Estimates, from a fitted model

Table. ML-estimated bulk modulus B [gigapascals].
La2O5Zr: 130
tetragonal Ge3OY5 (I4/mcm): 90
Al0.15Ga0.85PO4: 40
Ti0.52Hf0.48C: 240
Cr2DySn6Ti4: 110
Rb2Ce2SeBr12: 12
B3H2Lu3O10: 130
tetragonal H2Te (I4/mmm): 8
Ni2Mo3C0.85N0.15: 320
CN6Pr2Si4: 150
Ca0.99Fe0.01CO3: 75
Dy2SbTe4: 44
Ni3O: 180
TeZn2: 41
cubic Cl3SbSr3 (Pm-3m): 32
Ge1.96Si0.04N0.86: 73
cubic IrMg3Zr2 (Fd-3m): 90
Sc0.4Zr0.3F3.6: 30
AsTa2: 200
Ba2Al0.04Fe0.96ReO6: 150
F6FeMn2: 90
bismuth phosphide (BiP): 44
YbSbBa0.15Au0.85: 65
CeCr2Te5: 49